Approximate values from a learned model for possibly hypothetical materials (not simulated directly)

ML-r²SCAN+rVV10 predicts that La (111) on Ti-terminated Ti2SC (0001) (211 MAX type) (remark: this method failed a lab check) has a work of separation of 2.82 J/m^2. ML-r²SCAN+rVV10 predicts that Al (111) on K-terminated KMgF3 (001) (cubic perovskite type) (remark: this method failed a lab check) has a work of separation of 0.25 J/m^2. ML-r²SCAN+rVV10 gives Bi (0001) on PdCoO2 (01−12) (delafossite type) (remark: this method failed a lab check) a work of separation of 0.84 J/m^2. ML-r²SCAN+rVV10 gives Os (0001) on LiCl (001) (rock salt type) (remark: this method failed a lab check) a work of separation of 0.46 J/m^2.